Estimates, from a fitted model

For each compound: ML-estimated band-gap energy [electron-volts]; ML-estimated mean atomic volume [Å³]
Nd10S14O is 2.68, 22.9
cesium tin silver sulfide CsSnAgS3 is 2.32, 29.2
NaLaIn2S6 is 1.86, 22.7
cesium aluminum telluride CsAlTe2 is 2.76, 40.1
AsS5Zn (P-1) is 2.40, 23.1
RbGaTe2 is 1.70, 35.5
Bi2Te2.55Se0.45 is 0.23, 33.1
Ge0.25Se0.75S is 2.14, 26.7